Machine-learning estimates, not calculations

With estimated r2SCAN+rVV10, we obtain for PbO(001) (litharge structure) covered by Cr(110) (remark: this method failed a lab check: a work of adhesion's change between two substrates) an interfacial work of separation of 0.82 J m-2.
Calculations on CoPt(101)/LaRh$_2$(111) with estimated r2SCAN+rVV10 yield an interfacial work of separation of 3.22 J m-2.
Calculations on Pnma YScO3(001) on Pnma LaInO3(100) with estimated r2SCAN+rVV10 yield an interfacial work of separation of 2.75 J m-2.
With estimated r2SCAN+rVV10, we obtain for NbAu$_2$(10$\bar{1}$1)/hexagonal GaN(0001)B (remark: this method failed a lab check: work of separation) an interfacial work of separation of 2.33 J m-2.
Calculations on Au(001) on Nb-ended Nb2AlC(0001) (211 MAX structure) with estimated r2SCAN+rVV10 (remark: this method has passed no lab check, and failed one on pairs that react) yield an interfacial work of separation of 4.38 J m-2.
With estimated r2SCAN+rVV10, we obtain for Al(100)/ZnSe(110) (remark: this method failed a lab check: work of separation) an interfacial work of separation of 0.7 J m-2.
With estimated r2SCAN+rVV10, we obtain for W$_2$C(010)/Ta$_2$C(0001) an interfacial work of separation of 5.68 J m-2.
With estimated r2SCAN+rVV10, we obtain for Li$_2$ZrF$_6$(10$\bar{1}$0)/SrSi$_6$N$_8$(100) an interfacial work of separation of 1.71 J m-2.
With estimated r2SCAN+rVV10, we obtain for RbLuO$_2$(10$\bar{1}$4)/NaAlF$_4$(010) an interfacial work of separation of 0.55 J m-2.
Calculations on LiTl(110)/ZnSe(110) with estimated r2SCAN+rVV10 (remark: this method failed a lab check: work of separation) yield an interfacial work of separation of 0.73 J m-2.
With estimated r2SCAN+rVV10, we obtain for P63/mmc Zr(10-10) on Fd-3m LuRh2(110) an interfacial work of separation of 4.44 J m-2.
Calculations on YSi(111)/Ni$_3$C(10$\bar{1}$4) with estimated r2SCAN+rVV10 yield an interfacial work of separation of 3.68 J m-2.
With estimated r2SCAN+rVV10, we obtain for Pm-3m LaZn(100) on P-3c1 Mg4Nb2O9(0001) (remark: this method failed a lab check: work of separation) an interfacial work of separation of 1.38 J m-2.
Calculations on Pm-3m NbO(100) on I4/mcm Hf2Ge(101) with estimated r2SCAN+rVV10 yield an interfacial work of separation of 3.12 J m-2.
With estimated r2SCAN+rVV10, we obtain for Ni$_3$B(001)/triclinic HfZrO$_4$(101) [baddeleyite (-101)] (remark: this method failed a lab check: work of separation) an interfacial work of separation of 2.3 J m-2.
Calculations on Ti$_2$N(110)/MgCl$_2$(0001) with estimated r2SCAN+rVV10 (remark: this method failed a lab check: work of separation) yield an interfacial work of separation of 0.46 J m-2.